Output of a DFT surrogate for real and hypothetical materials (not simulated directly):

Zr-Ti-Ta-Hf-O glass (cation ratio Zr:Ti:Ta:Hf = 34:24:23:19) by ML-r²SCAN with HSE06's shift (remark: a learned potential made the glass; this method failed a lab check) → refractive index (633 nm) 2.199
amorphous Si50Y32Ga18 oxide by ML-r²SCAN with HSE06's shift (remark: a learned potential made the glass; this method failed a lab check) → refractive index (633 nm) 1.712
amorphous Zr46Si36In18 oxide by ML-r²SCAN with HSE06's shift (remark: a learned potential made the glass; this method failed a lab check) → refractive index (633 nm) 1.905
amorphous Ta47Hf27Lu26 oxide by ML-r²SCAN with HSE06's shift (remark: a learned potential made the glass; this method failed a lab check) → refractive index (633 nm) 2.069
Ti33.3Li3.7O52.3N10.7 glass by ML-r²SCAN with HSE06's shift (remark: a learned potential made the glass; this method failed a lab check) → refractive index (633 nm) 2.541
amorphous Zr54H33N13 at 2.160 g/cm³ by ML-r²SCAN with HSE06's shift (remark: a learned potential made the glass; this method failed a lab check) → refractive index (633 nm) 2.496
amorphous Ta91Ti5Ga4 oxide by ML-r²SCAN with HSE06's shift (remark: a learned potential made the glass; this method failed a lab check) → refractive index (633 nm) 2.101
amorphous Zr41Nb31Al28 oxynitride with 27% N by ML-r²SCAN with HSE06's shift (remark: a learned potential made the glass; this method failed a lab check) → refractive index (633 nm) 2.336
Sc-Si-Ta-O glass (cation ratio Sc:Si:Ta = 47:36:17) by ML-r²SCAN with HSE06's shift (remark: a learned potential made the glass; this method failed a lab check) → refractive index (633 nm) 1.869
nickel-boron-nitrogen glass (88 at.% Ni, 4 at.% B and 8 at.% N, 3.281 g/cc) by ML-r²SCAN with HSE06's shift (remark: a learned potential made the glass; this method failed a lab check) → refractive index (633 nm) 2.574
amorphous Hf41N38Se21 oxide by ML-r²SCAN with HSE06's shift (remark: a learned potential made the glass; this method failed a lab check) → refractive index (633 nm) 1.914
(Y0.76Al0.24)2O3 glass by ML-r²SCAN with HSE06's shift (remark: a learned potential made the glass; this method failed a lab check) → refractive index (633 nm) 1.923
amorphous Si82Cu14Ca4 oxide by ML-r²SCAN with HSE06's shift (remark: a learned potential made the glass; this method failed a lab check) → refractive index (633 nm) 1.527
Zr17Hf14.1Si5.9O40.9N22 glass by ML-r²SCAN with HSE06's shift (remark: a learned potential made the glass; this method failed a lab check) → refractive index (633 nm) 2.330
amorphous Al70Ba30 oxynitride with 50% N by ML-r²SCAN with HSE06's shift (remark: a learned potential made the glass; this method failed a lab check) → refractive index (633 nm) 1.971
Si28.5Zr10O30.8N30.8 glass by ML-r²SCAN with HSE06's shift (remark: a learned potential made the glass; this method failed a lab check) → refractive index (633 nm) 1.991